Surrogate-model predictions for possibly hypothetical materials

ML-DFT-r2SCAN predicts that the (103) surface of GeTa3 (P4/nmm) has an electron work function of 4.12 eV.
ML-r2SCAN with HSE06 band edges predicts that interstitial hydrogen in F1 Se2 Sr1 Y1 (P4/nmm) (defect formation energy minimized over growth conditions) (remark: further charges may be stable) has a formation energy for E_F in the middle of the band gap of 0.60 eV.